{"compound": "(101)-oriented beta-Dy₂B₄O₉ surface", "system": "from the bulk band edges", "method": "ML-r2SCAN", "remark": "4f levels left out", "VBM depth below vacuum [eV]": 7.3}